1. Ag in P63/mmc, dilute La solute: ML-r²SCAN heat of solution ΔH_sol from the pure element -0.05 eV
2. Al2 Cd1 N4 Si1 in P-3m1: ML-HSE estimated VBM–CBM gap 2.60 eV
3. Ba3 O8 V2 in R-3m, point defect Cl_{O}: ML-HSE (remark: further charges may be stable) charge-state transition level (+/0) referenced to the VBM 3.26 eV
4. amorphous Si42Hf40Ta18 oxide: ML-r2SCAN+rVV10 (remark: a learned potential made the glass) per-atom formation energy -3.22 eV/atom
5. Ca1 H2 O7 P2 in C2/c, point defect Pd_{Ca}: ML-DD-RSH-CAM (remark: further charges may be stable) charge-state transition level (+/0) referenced to the VBM 3.15 eV
6. H-terminated diamond(100)–Zr5Si3 interface: ML-r2SCAN with HSE06 band edges (remark: this method failed a lab check) n-type Schottky barrier height 4.60 eV
7. P63/mmc Co(0001) on P-421m AgYTe2(100): ML-r2SCAN+rVV10 with HSE06 band edges (remark: this method failed a lab check) n-type Schottky barrier height 0.88 eV
8. C2 Hf3 Sb1 in P63/mmc: ML-r²SCAN shear modulus G 91 GPa
9. Cu2 Ge1 O4 in Pnma, neutral point defect V_{O}, O-rich: ML-r2SCAN+U defect formation enthalpy ΔHf 2.89 eV
10. Ru7 Zn1 in P-6m2: ML-r²SCAN average linear thermal expansion coefficient at 300 K 7.8 ppm/K
11. Ca2IrO6 in P21/c, (100) surface, from the bulk band edges: ML-r²SCAN ionisation energy 5.72 eV
12. amorphous NO2 on 3C-SiC: ML-r2SCAN with hybrid band edges (remark: a learned potential made the glass; this method failed a lab check) electron barrier height 2.34 eV